Estimated by a model fitted to DFT

surrogate r2SCAN+rVV10 run on TiB2(0001) [P6/mmm]/MgSiAs2(100) [I-42d] (remark: this method failed a lab check: work of separation) finished: ideal work of separation = 3.72 J/m²
surrogate r2SCAN+rVV10 run on HfO2(100) [Pca21]/CuI(11-20) [P63mc] finished: ideal work of separation = 0.36 J/m²
surrogate r2SCAN+rVV10 run on Co2FeAl(111) [Fm-3m]/PbI2(0001) [P63mc] [4H polytype] (remark: this method failed a lab check: work of separation) finished: ideal work of separation = 1.06 J/m²
surrogate r2SCAN+rVV10 run on Pm-3m Fe4N(110) on Ibam Ti6Ge5(010) finished: ideal work of separation = 3.89 J/m²
surrogate r2SCAN+rVV10 run on CuAl2(211) [I4/mcm]/SiC(110) [F-43m] (remark: this method failed a lab check: work of separation) finished: ideal work of separation = 2.79 J/m²
surrogate r2SCAN+rVV10 run on Pm-3m LiTl(100) on Cmcm CaAg(010) finished: ideal work of separation = 1.21 J/m²
surrogate r2SCAN+rVV10 run on Fm-3m TaN(100) on Fd-3m Pd13Te3(100) finished: ideal work of separation = 2.57 J/m²
surrogate r2SCAN+rVV10 run on Rh2P(110) [Fm-3m]/PaAs2(001) [P4/nmm] finished: ideal work of separation = 2.16 J/m²